Neural-network predictions:

Calculations on Y8GePt3S4 in R-3m, rhombohedral with ML-r2SCAN+rVV10 yield an estimated VBM–CBM gap of 0.00 eV.
With ML-DFT-r2SCAN, we obtain for non-crystalline Si0.83Zr0.17O0.563N0.958 (remark: a learned potential made the glass) a DC dielectric constant of 9.5.
With ML-r2SCAN and HSE06, we obtain for TmLuO2(O2) in P2/m, monoclinic a high-frequency dielectric constant of 3.68.
Calculations on Ca3Hf3Ni5W in P-1, triclinic with ML-DFT-r2SCAN yield an estimated VBM–CBM gap of 0.00 eV.